formula & space group & theory & result \\
\hline
Ba₂AuP & R3̄m, rhombohedral & ML-r²SCAN+SOC & valence spin splitting coefficient α 0.0000 eV Å \\
La₂PdGa₇ & P4mm, tetragonal & ML-r²SCAN & elastic constant (C44) 43.2 GPa \\